# A fitted model's guesses

ML-r²SCAN+rVV10 run on melt-quenched amorphous (Al2O3)0.835(TiO2)0.165 (remark: a learned potential made the glass) finished: Young's modulus = 160 GPa
ML-r²SCAN run on Ta4SiB3 in P63/mmc, Si and Ta on each other's sites, charge: 0 finished: energy to exchange two nearby atoms = 4.3 eV